# Surrogate-model predictions for possibly hypothetical materials

When amorphous Ga43Zn39W18 oxide is calculated with ML-r2SCAN+rVV10 (remark: a learned potential made the glass), the ΔE$_{f}$ is -1.9 eV atom⁻¹.
When Li$_{3}$V$_{4}$O$_{12}$ (P$\bar{1}$) is calculated with ML-HSE06, the predicted E$_{gap}$ is 2.3 eV.
When Sr$_{4}$Ta$_{2}$PtO$_{11}$ (P6$_{3}$/mcm) is calculated with ML-r2SCAN, the high-frequency dielectric constant ε$_{∞}$ is 4.3.
When CrFe$_{7}$Ni$_{4}$O$_{16}$ (P4mm) is calculated with ML-r2SCAN+U, the G-modulus is 78 GPa.
We ran ML-PBEsol on Fe$_{6}$GaC (Pmmm) and found that its G-modulus is 86 GPa.
We ran ML-r2SCAN+rVV10 on P63/mmc Hf2S(0001) on P-3m1 La2O2Se(01-11) (remark: this method failed a lab check) and found that its interfacial work of separation is 1.8 J/m².
When Im-3m V(110) on P63/mmc Hf2S(0001) is calculated with ML-r2SCAN+rVV10 (remark: this method failed a lab check), the interfacial work of separation is 4.5 J/m².
We ran ML-r2SCAN+rVV10 on LiInBr$_{3}$ (P$\bar{3}$) (remark: without LO-TO splitting) and found that its top zone-centre optical mode is 294 1/cm.
When Pm-3m MgAu(110) on Fm-3m Au(110), fit 4 is calculated with ML-r2SCAN+rVV10 (remark: this method failed a lab check), the interfacial work of separation is 2.4 J/m².
We ran ML-r2SCAN on a (0001) slab of Ge$_{3}$WN$_{4}$ (P$\bar{3}$m1) and found that its work function Φ is 4.6 eV.
When Ni$_{3}$MnSe$_{4}$ (P$\bar{4}$3m) is calculated with ML-r2SCAN+U (remark: without LO-TO splitting), the top zone-centre optical mode is 295 1/cm.
We ran ML-r2SCAN on a (11$\bar{2}$0) slab of Ti$_{2}$Co$_{3}$Si$_{2}$ (R3m) and found that its surface energy per unit area is 2.2 J/m².
We ran ML-r2SCAN on Zr$_{3}$Ti$_{20}$Sn$_{5}$N$_{11}$ (I4/mmm) and found that its predicted E$_{gap}$ is 0.0 eV.
When a dilute Ag solute in technetium (Pm$\bar{3}$n) is calculated with ML-r2SCAN, the impurity solution energy relative to its pure element is 1.2 eV.
When Tl2NaHgF6 (P63mc) is calculated with ML-r2SCAN, the effective mass of electrons is 6 m_e.
We ran ML-r2SCAN+rVV10 with HSE06 band edges on the Mg(0001)/MoS$_{2}$ monolayer contact (remark: this method failed a lab check) and found that its electron injection barrier is 0.4 eV.